ML-r2SCAN+rVV10 gives P2$_1$/c lanthanum disilicate (011)/Pnma neodymium gallate (001) (remark: this method failed a lab check) a work of separation of 1.22 J/m².
ML-HSE06 predicts that Ca3Cu2O4F2 (I4/mmm) has an electronic permittivity of 3.84.
ML-r²SCAN gives Nb$_3$Fe$_3$B (Fd-3m, cubic) a bulk modulus of 190 GPa.
ML-r2SCAN+rVV10 predicts that a neutral Te vacancy in Bi2Te2Se (R-3m) (Te-rich) has a defect formation energy of 1.85 eV.
ML-r²SCAN gives Zn$_{12}$Si$_2$SnRu$_9$ (P6/mmm, hexagonal) a plasma frequency of 3.12 eV.
ML-r²SCAN gives a neutral selenium vacancy (V$_{Se}$) in Rb$_3$Sc$_3$Po$_2$Se$_4$ (C2/m, monoclinic) (Se-rich) a defect formation energy of 4.44 eV.
ML-r2SCAN with HSE06 band edges gives HfGa3 on InAlAs2(001) (remark: this method failed a lab check) an electron barrier of 0.51 eV.
ML-r²SCAN gives Pb$_2$WMoO$_8$ (I-4, tetragonal) a mean electron mass of 2.07 electron masses.
ML-r2SCAN+rVV10 with HSE06 band edges gives P6/mmm LaGa$_2$(0001) deposited on P2$_1$/m vanadium pentoxide (001) (remark: this method failed a lab check) an electron barrier of 0.13 eV.
ML-r2SCAN+rVV10 predicts that actinium bromide (P6$_3$/m, hexagonal) (calculated at 300 K) has an isotopically pure lattice thermal conductivity of 1.78 W/(m K).
ML-HSE06 gives the K$_2$Zn$_3$S$_4$ (211) surface (Ibam, orthorhombic) (from the bulk band edges) an ionization potential of 5.84 eV.
ML-r2SCAN with HSE06 band edges predicts that YPt2 on Si(110), with segregated Li (remark: this method failed a lab check) has an electron barrier of 0.58 eV.
an ML model of the study of adsorption in HSE06 (starting from r2SCAN+rVV10's structures) predicts that the (01-12) surface of Sc15Nb3SbC22 (R32) has an adsorption energy of CO by HSE06 of -2.15 eV.
an ML model of a dielectric-dependent hybrid with spin–orbit coupling gives the Ca$_x$Pb$_{1-x}$TiO$_3$ (x = 0.5)–silver niobate heterointerface grown on BaTiO$_3$(001) (remark: this method failed a lab check) a hole barrier from the first layer into the second of 0.47 eV.
ML-r2SCAN+rVV10 with HSE06 band edges gives C2/m TaSb2(20-1) on R-3m SrUO4(01-12) (remark: this method failed a lab check) an electron barrier of 0.53 eV.
ML-r²SCAN gives the barium–InAlP$_2$(001) interface an interface energy of -1.87 J/m².